# Machine-learning estimates (not simulated directly)

According to ML-r²SCAN, a-Si0.64Zr0.24Al0.12Ox (remark: a learned potential made the glass) has a low-frequency dielectric constant of 6.61.
At the ML-r²SCAN level, a-Al0.47In0.29Zn0.24Ox (remark: a learned potential made the glass) shows a low-frequency dielectric constant of 11.5.